At the ML-r2SCAN with HSE06 band edges level, nitrogen substituting for oxygen (N_O) in Bi6SeO12 in R-3 (remark: further charges may be stable) shows a (0/1-) level relative to the valence band maximum of 1.3 eV.

At the ML-r2SCAN with HSE06 band edges level, lithium substituting for magnesium (Li_Mg) in MgCuP in Pnma (remark: further charges may be stable) shows a (0/1-) level relative to the valence band maximum of 0.0 eV.

At the ML-r2SCAN with HSE06 band edges level, nickel substituting for magnesium (Ni_Mg) in Ag2MgGeS4 in I-4 (remark: further charges may be stable) shows a (0/1-) level relative to the valence band maximum of 2.0 eV.

At the ML-r2SCAN with HSE06 band edges level, lithium substituting for magnesium (Li_Mg) in MgGa2SiN4 in I-42m (remark: further charges may be stable) shows a (0/1-) level relative to the valence band maximum of 1.1 eV.

At the ML-DD-RSH-CAM level, a missing strontium atom (V_Sr) in SrCaZnAsP in Cmc21 (remark: further charges may be stable) shows a (0/1-) level relative to the valence band maximum of 0.0 eV.

At the ML-DD-RSH-CAM level, lithium substituting for calcium (Li_Ca) in Ca3MgSe4 in Pm-3m (remark: further charges may be stable) shows a (0/1-) level relative to the valence band maximum of 0.3 eV.

According to ML-HSE, N on O's site in AgAlO2 in R-3m (remark: further charges may be stable) has a (0/1-) level relative to the valence band maximum of 1.0 eV.

At the ML-r2SCAN with HSE06 band edges level, C on O's site in GeO2 in Pbcn (remark: further charges may be stable) shows a (0/1-) level relative to the valence band maximum of 3.0 eV.

According to ML-r2SCAN with HSE06 band edges, Mg on Y's site in YSc2N3 in P-3m1 (remark: further charges may be stable) has a (0/1-) level relative to the valence band maximum of 0.0 eV.

At the ML-r2SCAN with HSE06 band edges level, sulfur substituting for nitrogen (S_N) in ZnZrN2 in P3m1 (remark: further charges may be stable) shows a (0/1-) level relative to the valence band maximum of 2.9 eV.

At the ML-HSE level, a missing oxygen atom (V_O) in BaCu2Si3O9 in P-1 (remark: further charges may be stable) shows a (0/1-) level relative to the valence band maximum of 4.0 eV.

At the ML-r²SCAN level, Zn on In's site in In2O3 in Ia-3 (remark: further charges may be stable) shows a (0/1-) level relative to the valence band maximum of 1.1 eV.

At the ML-HSE level, nitrogen substituting for oxygen (N_O) in Ba4Ta2O9 in C2/c (remark: further charges may be stable) shows a (0/1-) level relative to the valence band maximum of 1.9 eV.

According to ML-r2SCAN with HSE06 band edges, interstitial nitrogen (N_i) in magnesium silicon nitride in Pna21 (remark: further charges may be stable) has a (0/1-) level relative to the valence band maximum of 2.7 eV.

According to ML-HSE, nitrogen substituting for sulfur (N_S) in BiRhS in P213 (remark: further charges may be stable) has a (0/1-) level relative to the valence band maximum of 0.5 eV.

At the ML-r2SCAN with HSE06 band edges level, In on Cd's site in CdSnF6 in R-3 (remark: further charges may be stable) shows a (0/1-) level relative to the valence band maximum of 5.7 eV.

At the ML-r2SCAN with HSE06 band edges level, a missing fluorine atom (V_F) in potassium nickel trifluoride in Pnma (remark: further charges may be stable) shows a (0/1-) level relative to the valence band maximum of 5.2 eV.

At the ML-r2SCAN with HSE06 band edges level, nitrogen substituting for oxygen (N_O) in tellurium dioxide in P212121 (remark: further charges may be stable) shows a (0/1-) level relative to the valence band maximum of 1.3 eV.

According to ML-r2SCAN with HSE06 band edges, chlorine substituting for oxygen (Cl_O) in ordered Ba0.5Ca0.5CO3 in P21/m (remark: further charges may be stable) has a (0/1-) level relative to the valence band maximum of 3.5 eV.

At the ML-r2SCAN with HSE06 band edges level, Mg on Ga's site in Ga2S3 in Cc (remark: further charges may be stable) shows a (0/1-) level relative to the valence band maximum of 0.8 eV.

According to ML-HSE, Cr on Hf's site in CrHfTiO7 in C2 (remark: further charges may be stable) has a (0/1-) level relative to the valence band maximum of 1.8 eV.

At the ML-DD-RSH-CAM level, aluminum substituting for silicon (Al_Si) in cadmium silicon arsenide in P-42c (remark: further charges may be stable) shows a (0/1-) level relative to the valence band maximum of 0.0 eV.

At the ML-HSE level, molybdenum substituting for zirconium (Mo_Zr) in Gd2Zr2O5Se2 in I4/mmm (remark: further charges may be stable) shows a (0/1-) level relative to the valence band maximum of 1.7 eV.

At the ML-r2SCAN+rVV10 with HSE06 band edges level, germanium substituting for antimony (Ge_Sb) in CdAlSbTe in R3m (remark: further charges may be stable) shows a (0/1-) level relative to the valence band maximum of 0.1 eV.